Estimated by a model fitted to DFT

D022 NbGa3 (001) with a cubic ZrRh3 (100) overlayer / ML-predicted r2SCAN+rVV10 / work of separation: 5.3 J m⁻²
pyrite-type CuS2 (110) with a cubic ScPd3 (110) overlayer / ML-predicted r2SCAN+rVV10 / work of separation: 3.21 J m⁻²
orthorhombic Zn2SnO4 (010) [spinel (110)] with a tetragonal CuAu (001) overlayer / ML-predicted r2SCAN+rVV10 (remark: this method failed a lab check: work of separation) / work of separation: 2.47 J m⁻²
hexagonal Nb2GaC (0001) with a cubic YH2 (111) overlayer / ML-predicted r2SCAN+rVV10 / work of separation: 2.56 J m⁻²
hexagonal ZrNi3 (0001) with a MoSi2-type TaNi2 (112) overlayer / ML-predicted r2SCAN+rVV10 / work of separation: 4.21 J m⁻²
cubic Cs2PbCl6 (111) with a fcc Cu (111) overlayer / ML-predicted r2SCAN+rVV10 (remark: this method failed a lab check: work of separation) / work of separation: 1.34 J m⁻²
cubic SrTiO3 (110) with an orthorhombic VB (001) overlayer / ML-predicted r2SCAN+rVV10 (remark: this method failed a lab check: work of separation) / work of separation: 1.62 J m⁻²
SiO2 (110) [I-42d] with an orthorhombic NaAlF4 (010) overlayer / ML-predicted r2SCAN+rVV10 / work of separation: 0.89 J m⁻²
cubic GaP (110) with a rhombohedral NaYS2 (10-14) overlayer / ML-predicted r2SCAN+rVV10 / work of separation: 0.64 J m⁻²
Bi(0001) on TiC(001) (rock salt structure) / ML-predicted r2SCAN+rVV10 (remark: this method has passed no lab check, and failed one on pairs that react) / work of separation: 0.64 J m⁻²
antifluorite Be2C (111) with a fcc Al (111) overlayer / ML-predicted r2SCAN+rVV10 (remark: this method failed a lab check: work of separation) / work of separation: 0.86 J m⁻²
cubic Si (100) with a tetragonal CuInS2 (101) overlayer / ML-predicted r2SCAN+rVV10 / work of separation: 1.45 J m⁻²
P4/mmm Ba2Nb5O9(001) on Pnma SrCaSi(001) / ML-predicted r2SCAN+rVV10 (remark: this method failed a lab check: work of separation) / work of separation: 1.61 J m⁻²
Pnma PdGe(111) on P6/mmm Li3N(11-20) / ML-predicted r2SCAN+rVV10 (remark: this method failed a lab check: work of separation) / work of separation: 2.02 J m⁻²
bcc Ta (100) with a hexagonal Zn (0001) overlayer / ML-predicted r2SCAN+rVV10 / work of separation: 3.26 J m⁻²
Cmcm Nb2B3(010) on Pnma BiCuS2(001) / ML-predicted r2SCAN+rVV10 (remark: this method failed a lab check: work of separation) / work of separation: 2.76 J m⁻²
Fm-3m Pd(111) on P21 HfZrO4(001) [ferroelectric hafnia (100)] / ML-predicted r2SCAN+rVV10 (remark: this method failed a lab check: work of separation) / work of separation: 1.41 J m⁻²
C2/c GdNbO4(110) on P42/mmc PtS(101) / ML-predicted r2SCAN+rVV10 / work of separation: 0.91 J m⁻²
TiSi2 (010) [Cmcm] with a cubic LaSn3 (111) overlayer / ML-predicted r2SCAN+rVV10 / work of separation: 2.15 J m⁻²
rhombohedral Ni3S2 (21-31) with a hexagonal Ti5Si3 (10-10) overlayer / ML-predicted r2SCAN+rVV10 / work of separation: 3.34 J m⁻²
P63/mmc Tc(10-10) on R-3c Ti2O3(11-20) / ML-predicted r2SCAN+rVV10 / work of separation: 2.57 J m⁻²
rhombohedral KTbS2 (0001) with a tetragonal Th2N2Te (101) overlayer / ML-predicted r2SCAN+rVV10 / work of separation: 0.95 J m⁻²
Ag (001) coating on ε-TaN-structured TaN (10−11) / ML-predicted r2SCAN+rVV10 (remark: this method has passed no lab check, and failed one on pairs that react) / work of separation: 2.02 J m⁻²
cubic V3Sb (100) with a tetragonal Ta5Ge3 (110) overlayer / ML-predicted r2SCAN+rVV10 / work of separation: 4.31 J m⁻²
cubic BaO (100) with a cubic Cu3Au (100) overlayer / ML-predicted r2SCAN+rVV10 (remark: this method failed a lab check: work of separation) / work of separation: 1 J m⁻²
C2 Ni5Ge3(100) on P63/mmc C(0001) / ML-predicted r2SCAN+rVV10 / work of separation: 0.59 J m⁻²
tetragonal CoSn2 (101) with a hexagonal Zr5Al3C (10-11) overlayer / ML-predicted r2SCAN+rVV10 / work of separation: 2.7 J m⁻²
P6/mmm TaB2(10-11) on P-3m1 SrMg2Bi2(0001) / ML-predicted r2SCAN+rVV10 (remark: this method failed a lab check: work of separation) / work of separation: 1.33 J m⁻²
chalcopyrite CaGeN2 (110) with a rhombohedral Al2O3 (11-23) overlayer / ML-predicted r2SCAN+rVV10 / work of separation: 1.99 J m⁻²
cubic Li2Se (111) with a cubic TiRu (110) overlayer / ML-predicted r2SCAN+rVV10 (remark: this method failed a lab check: work of separation) / work of separation: 0.8 J m⁻²
P4/mmm PdHg(101) on F-43m InSb(100) / ML-predicted r2SCAN+rVV10 (remark: this method failed a lab check: work of separation) / work of separation: 1.09 J m⁻²
rhombohedral KPrO2 (10-14) with a tetragonal VNi3 (101) overlayer / ML-predicted r2SCAN+rVV10 (remark: this method failed a lab check: work of separation) / work of separation: 1.3 J m⁻²